Surrogate-model predictions

cubic MgCu$_2$(111)/tetragonal SrGa$_4$(103) interface by estimated r2SCAN+rVV10 => W$_{sep}$ 2.2 J/m²
cubic SrTl(111)/trigonal Ge$_2$As$_2$Te$_5$(0001) interface by estimated r2SCAN+rVV10 (remark: this method failed a lab check: work of separation) => W$_{sep}$ 1.3 J/m²
cubic SrMg(110)/orthorhombic Sb$_2$Se$_3$(100) interface by estimated r2SCAN+rVV10 (remark: this method failed a lab check: work of separation) => W$_{sep}$ 1.7 J/m²
cubic TaC(100)/cubic LaNi$_2$(110) interface by estimated r2SCAN+rVV10 => W$_{sep}$ 2.6 J/m²
Ibam V6Si5(011) on P63/mcm Ti5Si3(10-11) by estimated r2SCAN+rVV10 => W$_{sep}$ 4.1 J/m²
tetragonal Ni$_2$B(110)/orthorhombic V$_3$B$_4$(112) interface by estimated r2SCAN+rVV10 => W$_{sep}$ 5 J/m²
Fm-3m NbN(100) on I4/mcm Ta2Ni(211) by estimated r2SCAN+rVV10 => W$_{sep}$ 3.3 J/m²
orthorhombic CsO(010)/hexagonal BN(0001) interface by estimated r2SCAN+rVV10 => W$_{sep}$ 0.3 J/m²
tetragonal NiF$_2$(100)/tetragonal AgInTe$_2$(110) interface by estimated r2SCAN+rVV10 => W$_{sep}$ 0.5 J/m²
orthorhombic TaB(010)/tetragonal LaCuOS(001) interface by estimated r2SCAN+rVV10 (remark: this method failed a lab check: work of separation) => W$_{sep}$ 3.3 J/m²
orthorhombic TiB(101)/cubic VH$_2$(111) interface by estimated r2SCAN+rVV10 => W$_{sep}$ 3.4 J/m²
film of Ca(001) on MgF$_2$(110) by estimated r2SCAN+rVV10 (remark: this method failed a lab check: a work of adhesion's change between two substrates) => W$_{sep}$ 0.6 J/m²
tetragonal Hf$_3$Te$_2$(001)/cubic Cu$_3$Au(100) interface by estimated r2SCAN+rVV10 => W$_{sep}$ 1.2 J/m²
cubic PtIn$_2$(110)/orthorhombic ScGe(010) interface by estimated r2SCAN+rVV10 => W$_{sep}$ 1.7 J/m²
orthorhombic Ba$_2$ZnSb$_2$(010)/tetragonal HfO$_2$(001) interface by estimated r2SCAN+rVV10 => W$_{sep}$ 0.9 J/m²
P63/mmc C(0001) on Pm-3m FeRh(110) by estimated r2SCAN+rVV10 => W$_{sep}$ 0.6 J/m²
tetragonal TaTe$_4$(100)/orthorhombic V$_3$B$_4$(112) interface by estimated r2SCAN+rVV10 => W$_{sep}$ 1.1 J/m²
hexagonal Sc$_5$Ge$_3$(10$\bar{1}$1)/orthorhombic SrHfO$_3$(001) interface by estimated r2SCAN+rVV10 (remark: this method failed a lab check: work of separation) => W$_{sep}$ 1.8 J/m²
cubic Mo(100)/trigonal PtS$_2$(0001) interface by estimated r2SCAN+rVV10 (remark: this method failed a lab check: work of separation) => W$_{sep}$ 3 J/m²
Pnma TiB(101) on Imm2 Cu2GeTe3(101) by estimated r2SCAN+rVV10 => W$_{sep}$ 3.1 J/m²
Pm-3m ZrRu(111) on P-3m1 MgAl2C2(0001) by estimated r2SCAN+rVV10 (remark: this method failed a lab check: work of separation) => W$_{sep}$ 2.8 J/m²
tetragonal MgH$_2$(110)/cubic InAs(110) interface by estimated r2SCAN+rVV10 => W$_{sep}$ 0.8 J/m²
P4/mmm BaNb4O6(100) on F-43m CuI(100) by estimated r2SCAN+rVV10 (remark: this method failed a lab check: work of separation) => W$_{sep}$ 1.2 J/m²
cubic ScPd$_3$(100)/tetragonal In(101) interface by estimated r2SCAN+rVV10 => W$_{sep}$ 2.9 J/m²